Values estimated by a neural network for materials that may not exist

ML-r2SCAN meta-GGA run on Al2BaON2 (space group Pca2_1, No. 29) finished: hole density of states mass = 3.26 m_e
ML-r2SCAN meta-GGA run on Ti3In2Sb5Se6S6 (space group C2/m) finished: reflectance (650 nm) = 40.1 %
ML-r2SCAN meta-GGA run on RbPb intermetallic (space group P4/n, No. 85) finished: density = 5.27 g/cm³
ML-r²SCAN+rVV10 run on copper monotelluride (001) on top of trinickel silicide (100) finished: contact potential = -0.45 eV